Provenance: each value below was estimated by a machine-learned model emulating the named method, and none was calculated or measured. Some random noise has been added.

With exchange and correlation described by estimated r2SCAN+rVV10, the relaxed interfacial work of separation for an interface holding 6.3 atoms/nm² of hydrogen between CuPd(110) and WO₃(010) (monoclinic tungsten trioxide type) (remark: this method failed a lab check: a work of adhesion's change between two substrates) is 0.7 J/m2.
If you need the work of adhesion (energy per area to part the interface into relaxed surfaces, leaving the impurity where the energy is lower) for the Tl(0001)/B-terminated W₂B(001) (CuAl2 type) interface after the addition of carbon at an areal density of 2.4 nm^-2 (remark: this method has passed no lab check, and failed one on pairs that react), estimated r2SCAN+rVV10 gives 1.31 J/m2.
Note on the Re(0001)/MgWO₄(-111) (wolframite type) junction incorporating fluorine at a coverage of 0.84 ML (remark: this method failed a lab check: a work of adhesion's change between two substrates): interfacial work of separation (both surfaces relaxed, impurity retained by the one that binds it more strongly) with estimated r2SCAN+rVV10 is 0.46 J/m2.
For the Ca(111)/B-terminated W₂B(001) (CuAl2 type) interface with 8.1 boron atoms per square nanometre (remark: not checked against measurements), the relaxed work of separation at the estimated r2SCAN level of theory is 2.71 J/m2.
Method: estimated r2SCAN; property: relaxed work of separation (cost per unit area of detaching the film, with the impurity on the more favourable face); structure: the Pd(111)/ZnO(10-10) (wurtzite type) interface after the addition of 1.1e15 nitrogen atoms per square centimetre (remark: not checked against measurements); value: 0.10 J/m2.
Property: relaxed separation work (lower of the values for leaving the impurity on the film or on the substrate); system: Ag(111) deposited over 13.4 boron atoms per square nanometre on RuO₂(101) (rutile type) (remark: not checked against measurements); estimated r2SCAN value: 0.79 J/m2.
According to estimated r2SCAN+rVV10, the work of separation for a film of CuPd(110) on PbF₂(111) (fluorite type) with 2.5e14 atoms/cm² of nitrogen at the interface (remark: this method failed a lab check: a work of adhesion's change between two substrates) equals 0.67 J/m2.
If you need the relaxed work of separation (cost per unit area of detaching the film, with the impurity on the more favourable face) for the Al(001)/HfSi₂(111) (C49 type) boundary decorated with 0.20 ML of titanium (remark: not checked against measurements), estimated r2SCAN gives about 1.9 J/m2.
At the estimated r2SCAN+rVV10 level, the work of adhesion (energy per area to part the interface into relaxed surfaces, leaving the impurity where the energy is lower) for the V(110)/TiO₂(100) (rutile structure) stack with 0.46 ML of chromium between the layers (remark: this method failed a lab check: a work of adhesion's change between two substrates) is 2.4 J/m2.
We consider a film of TiN(001) on Ti-terminated Ti₃AlC₂(0001) (312 MAX type) with 8.2 atoms/nm² of oxygen at the interface (remark: not checked against measurements), for which the estimated r2SCAN relaxed work of separation (cost per unit area of detaching the film, with the impurity on the more favourable face) is 0.8 J/m2.
With estimated r2SCAN, the relaxed separation work for a film of Nb(110) on LaOCl(001) (matlockite type) with nitrogen at 8.9 atoms per nm² at the interface (remark: not checked against measurements) is about 0.55 J/m2.
